Predictions of a model fitted to DFT for materials that may not exist

| Formula | Space group | Theory | F_vib including zero-point energy at 200 K [meV/atom] |
|---|---|---|---|
| Sc5Si3 | P63/mcm | ML-r2SCAN | 26.8 |
| tetragonal Sc2S | I4/mmm, no. 139 | ML-r2SCAN | 24.2 |
| orthorhombic NaBe2AlTe4 | Pmn21, no. 31 | ML-r²SCAN+rVV10 | 12.3 |
| rhombohedral Y2ZnPaO6 | R-3, no. 148 | ML-r²SCAN+U | 38.5 |
| monoclinic CaMnTeCl6 | C2/c, no. 15 | ML-r²SCAN+U | -1.4 |
| hexagonal CaCrGe3 | P63/mmc, no. 194 | ML-r2SCAN | 8.9 |
| monoclinic C16H13FN2O6 | P21, no. 4 | ML-r2SCAN | 191.1 |
| tetragonal AgIn3P2S2 | P-4m2, no. 115 | ML-r²SCAN+rVV10 | 7.3 |
| orthorhombic BaAuCrF | Cmme, no. 67 | ML-r2SCAN | -7.0 |
| CdB2O4 | C2/c | ML-r2SCAN | 100.7 |
| tetragonal ScAu4P2 | P42/mnm, no. 136 | ML-r2SCAN | -10.0 |
| triclinic MnPtTi2O6 | P1, no. 1 | ML-r²SCAN+U | 55.1 |
| monoclinic RbCoC4O4 | C2/c, no. 15 | ML-r2SCAN | 79.5 |
| monoclinic Al4SnO8 | C2/m, no. 12 | ML-r2SCAN | 82.5 |
| orthorhombic Cs2LiAsO4 | Cmc21, no. 36 | ML-r2SCAN | 35.5 |
| orthorhombic ZnCr | Cmcm, no. 63 | ML-r2SCAN | 10.2 |
| TaGa6NiS | R-3m | ML-r2SCAN | 4.7 |
| monoclinic Mg2HgTe3 | Cc, no. 9 | ML-r²SCAN+rVV10 | -13.5 |
| monoclinic Cu2SnGeP4S12 | C2, no. 5 | ML-r²SCAN+rVV10 | 28.0 |
| Cs2RbAlAs2 | Ibam | ML-r²SCAN+rVV10 | -19.8 |
| tetragonal Ca2TiO4 | I4/mmm, no. 139 | ML-r2SCAN | 49.2 |
| BaSi(BO3)2 | R-3 | ML-r2SCAN | 97.1 |
| hexagonal La3BeSbS7 | P63, no. 173 | ML-r2SCAN | 13.7 |
| orthorhombic ZrIn2Rh6S7 | Cmmm, no. 65 | ML-r2SCAN | 17.9 |